# Approximate values from a learned model for materials that may not exist (not simulated directly)

## C8H6AgF6N4Sb (space group Fdd2, orthorhombic)
ML-r2SCAN+rVV10 results
hole mass: 5.8 m_e

## amorphous P66Ti34 oxide
ML-r2SCAN+rVV10 results
remark: a learned potential made the glass
Young's modulus: 65 GPa

## B2MoO6Sr (space group R-3, rhombohedral)
ML-r2SCAN and HSE06 results
static permittivity: 10.4

## AgPdSe4 (space group P-1, triclinic)
ML-r2SCAN+rVV10 results
plasma frequency: 2.20 eV